All results below come from a machine-learned surrogate that estimates what the named method would give; none is a calculation or measurement. Some random noise has been added.

Using estimated DFT-r2SCAN, we find that the relaxed work of adhesion for an overlayer of Rh(111) on LiNbO3(11-20) (lithium niobate type) with a sheet density of 1.3e15 O atoms per cm² at the buried interface (remark: not checked against measurements) is 0.1 J/m2.
The relaxed work of separation (impurity left on the energetically preferred surface) that estimated r²SCAN+rVV10 assigns to In(101)/Ta2C(0001) (anti-CdI2 type) with Mn at 9.3 atoms per nm² between film and substrate (remark: this method has passed no lab check, and failed one on pairs that react) is about 3.4 J/m2.
In the estimated r²SCAN+rVV10 description of Pt3Sn(111) in contact with MgF2(101) (rutile type) across an interface containing Mg at a dose of 3.0e14 cm^-2 (remark: this method failed a lab check: a work of adhesion's change between two substrates), the relaxed separation work is about 1.3 J/m2.
For the Pd(001)/ZrO2(-111) (baddeleyite structure) junction incorporating 3.4 atoms/nm² of P (remark: not checked against measurements), estimated DFT-r2SCAN gives the work of separation (relaxed, with the impurity staying on whichever surface gives the lower energy) as about 0.51 J/m2.
Using estimated r²SCAN+rVV10, we find that the relaxed separation work (lower of the values for leaving the impurity on the film or on the substrate) for the Al(111)-on-TaB(101) (CrB type) interface carrying F at a coverage of 0.59 ML (remark: this method has passed no lab check, and failed one on pairs that react) is about 2.0 J/m2.
In the case of the interface between W(110) and Pd2Si(11-21) (Fe2P type) containing F at 0.81 monolayer coverage (remark: this method has passed no lab check, and failed one on pairs that react), the work of separation after relaxation from estimated r²SCAN+rVV10 is 0.6 J/m2.
System: TiO2-terminated SrTiO3(001) (cubic perovskite type) covered first with B at 2.2 atoms per nm² and then with NiAl(110) (remark: not checked against measurements); functional: estimated DFT-r2SCAN; work of separation (relaxed separated slabs minus the joined interface, per unit area, with the impurity on its preferred side): 1.2 J/m2.
As for the Y(0001)/Ta2C(01-11) (anti-CdI2 type) stack with Cl at a dose of 5.7e14 cm^-2 between the layers (remark: not checked against measurements), the work of separation (relaxed separated slabs minus the joined interface, per unit area, with the impurity on its preferred side) with estimated DFT-r2SCAN comes out at 1.1 J/m2.
For the work of separation for Sn(100) deposited over an amount of Mg equivalent to 1.08 ML on Sc-terminated ScB2(0001) (aluminium diboride type) (remark: this method has passed no lab check, and failed one on pairs that react), the estimated r²SCAN+rVV10 value is 1.6 J/m2.
